Estimates from a network trained on simulations for materials that may not exist (not calculations):

Calculations on Rb4Pa3US12 (rubidium protactinium uranium sulfide) [Im-3m] with ML-r2SCAN+rVV10 yield an effective mass of a hole (m*_h) of 0.69 m_0.

With ML-DFT-r2SCAN, we obtain for Ca5Ga6O14 [Cmc21] an effective mass of a hole (m*_h) of 11.4 m_0.

With ML-r2SCAN+rVV10, we obtain for C15H15TaO5 [P-1] an effective mass of a hole (m*_h) of 9.1 m_0.

Calculations on Ta3InGa2Si3N12 [C2/m] with ML-DFT-r2SCAN yield an effective mass of a hole (m*_h) of 1.56 m_0.